Estimates from a network trained on simulations for real and hypothetical materials.

When Mo$_2$As$_5$Br in Pmmn is calculated with ML-HSE06, the predicted VBM–CBM gap is 0.39 eV.
We ran ML-HSE06 on Ba2Ga2SiO7 in P2/c and found that its predicted VBM–CBM gap is 5.32 eV.
We ran ML-HSE06 on Hf9Te4Pd3Se20 in Cm and found that its predicted VBM–CBM gap is 0.07 eV.
When V$_3$PdS$_8$ in Cm is calculated with ML-HSE06, the predicted VBM–CBM gap is 0.00 eV.